Estimates, from a fitted model

compound | ML-estimated highest optical phonon frequency [cm⁻¹]
Zr$_{6.22}$Mn$_{0.73}$Te$_{2.0295}$O$_{0.0205}$ 248
Cs2Se 102
Ge$_{0.58}$Sn$_{0.42}$ 261
EuAgO$_2$ 560
Pr2Sn2SO9 958
Te$_3$As$_{1.5}$P$_{0.5}$ 266
Mg2YNbO6 775
PH$_4$IS$_4$ 2412
Ti$_3$La$_2$Cs$_2$O$_{10}$ 865
Cu$_3$TeSe$_3$Cl 256
AgSrBr$_3$ 163
BrH$_4$VO$_4$ 3277
NaPS$_3$ 592
Al$_3$LaB$_4$O$_{12}$ (R32) 1362
N$_2$Cl$_3$ 1249
CrAgSe$_2$S$_6$ (P2/c) 497
CoCrS$_2$ 398
BiCdSe$_3$ 194
ZnNa$_3$O$_3$ 630
Cu$_2$Ta$_2$Mg$_2$O$_9$ 818
Al$_3$Cr$_{0.83}$Sc$_{0.17}$ (I4/mmm) 396
TlCrCo2H2O3 (R32) 1648
MoBaS$_3$ (P6$_3$/mmc) 415
CdC$_2$ (I4/mmm) 1712